Estimates, from a fitted model

Columns: ML-estimated band gap [eV]; ML-estimated Debye temperature [K]; ML-estimated high-frequency dielectric constant; ML-estimated polycrystalline shear modulus [GPa]; ML-estimated average atomic volume [Å³/atom]
CaCu3Ti4S12 [Im-3, No. 204] = 0.33 366 13 38.7 18.03
NaVCuO4 = 2.00 429 4.1 35.0 11.88
Cd3As1.07P0.93 = 0.20 204 15 23.8 23.9
KRb2BrF6 = 4.01 199 2.1 9.8 19.28
Ca3.05Ba0.3Pr0.66Bi3 = 0.24 188 13 23.3 32.9
MnS0.5Se0.5 = 2.92 229 6.0 17.2 22.1
Fe0.94Rh0.06O2 = 1.07 525 9 63 10.27
yttrium zirconate (Y2Zr2O7) = 4.80 582 4.2 92 13.08
Hg0.07Mn0.93I2 [P63mc, No. 186] = 3.86 130 4.7 8.5 35.4
CeCl0.3Br0.7O = 3.12 273 3.9 34.2 20.5
YbTm6AgS11 = 1.82 257 6.1 31.5 22.4
AgIn0.8Fe0.2O2 = 2.40 293 5.0 37.6 13.93
LiLuIrO4 = 0.55 344 6.7 50 11.30
PCCl = 4.20 158 3.3 4.09 24.2
Cs0.75Na2.25Nb2Ag3Se8 = 1.87 148 5.2 8.7 29.0
GeS0.25Se0.75 = 1.27 229 13 20.5 22.2